Compound; Space group; Functional; Remark; Result
Pt2Se3; R-3m; ML-r2SCAN+D4; -; heat of formation -0.4 eV atom⁻¹
Ga9Al7O24; Pm; ML-r²SCAN; -; G-modulus 89 GPa
La4CoGa3W4O24; P1; ML-r2SCAN+rVV10; -; bulk modulus 161 GPa
P-3m1 SiTe2(0001) on Pnma Sr3GeO(100); -; ML-r2SCAN+rVV10 with HSE06 band edges; this method failed a lab check; barrier height Φ_Bn 0.8 eV
P-3m1 Ni2In3(10-10) on P2/c Lu2WO6(001); -; ML-r2SCAN+rVV10 with HSE06 band edges; this method failed a lab check; barrier height Φ_Bn 0.8 eV
amorphous In49Sn35Si16 oxide; -; ML-r2SCAN with HSE06's shift; "a learned potential made the glass; this method failed a lab check"; predicted E_Tauc 2.5 eV
Na on a GaN(0001) substrate; -; ML-r2SCAN with HSE06 band edges; this method failed a lab check; barrier height Φ_Bn 0.4 eV
AlSiYON glass (14.9 at.% Al, 13.7 at.% Si, 12.8 at.% Y, 38.1 at.% O and 20.5 at.% N); -; ML-r²SCAN; a learned potential made the glass; dielectric constant κ (static) 12
BaLaSiN3; Cmce; ML-r²SCAN; -; bulk modulus 109 GPa
Y2C on an InGaAs2(110) substrate; -; ML-r2SCAN with HSE06 band edges; this method failed a lab check; barrier height Φ_Bn -0.2 eV
BaLaAlS4; P2_1/m; ML-HSE; -; predicted electronic band gap 2.7 eV
ScCoAlF6; Immm; ML-HSE; -; predicted electronic band gap 4.0 eV